Surrogate-model predictions

surrogate r2SCAN+rVV10 run on titanium diboride (101̄2) [P6/mmm]/ruthenium diselenide (100) [Pa3̄] interface (remark: this method failed a lab check: work of separation) finished: work per unit area to separate the interface into two free surfaces = 2.8 J m⁻²